Sr3Li2Al6Pt4 (Fm-3m)
functional: ML-r2SCAN meta-GGA
intrinsic resistivity at 300 K: 31.8 micro-ohm cm

SrMgAl (C2/m)
functional: ML-r2SCAN meta-GGA
formation energy from the elements: -0.16 eV/atom

FeB4/CdS(0001) contact
functional: ML-r2SCAN meta-GGA
interface energy per unit area: 1.64 J/m2

zinc silicon diarsenide (P2_1)
functional: ML-HSE06 hybrid DFT
predicted electronic band gap: 1.49 eV

Ag2MgSiS4 (Pmn2_1), (110)-oriented surface
functional: ML-r2SCAN meta-GGA
specific surface energy: 0.29 J/m2

Sr3As8In (P4)
functional: ML-r2SCAN meta-GGA
plasma frequency: 2.64 eV

a-Fe71Mg23C6 (at.%)
functional: ML-r2SCAN meta-GGA
remark: a learned potential made the glass
density: 5.78 g/cc

Ba2ZnSb2(110) on an YSi(010) substrate
functional: ML-r2SCAN+rVV10
remark: this method failed a lab check
work of separation: 0.92 J/m2

Ba12Au6In (Im-3), (100) surface
functional: ML-r2SCAN meta-GGA
specific surface energy: 0.41 J/m2

Sr5TeS4 (C2/m), (010)-oriented surface, from the bulk band edges
functional: ML-HSE06 hybrid DFT
IP: 4.59 eV

CaY4Sb4Te (I4/m)
functional: ML-r2SCAN meta-GGA
shear modulus μ: 37.6 GPa

Gd2Sn3W6O24 (Pbcn), temperature: 300 K
functional: ML-r2SCAN+U
phonon thermal conductivity of the isotopically pure crystal: 0.98 W/mK

La2AlGe (Amm2)
functional: ML-r2SCAN meta-GGA
B0: 57 GPa

YPO4(110)/TaON(100) stack
functional: ML-r2SCAN+rVV10 with HSE06 band edges
valence band lineup (film measured from the substrate): -1.70 eV

PbB12H12 (P31c), N_{H} defect
functional: ML-r2SCAN with HSE06 band edges
remark: further charges may be stable
acceptor ionization energy (0/−): 4.45 eV

SrHfS2 (R3m)
functional: ML-r2SCAN+rVV10, from the Fermi surface
mean plasma frequency: 1.37 eV